Compound & Space group & Functional & Shear modulus μ [GPa] \\
\hline
Al₂Ni₈OsSb₃Th₄ & #64 & ML-r2SCAN+rVV10 & 54 \\
As₈Au₃Sb₄Zr₆ & #31 & ML-DFT-r2SCAN & 53 \\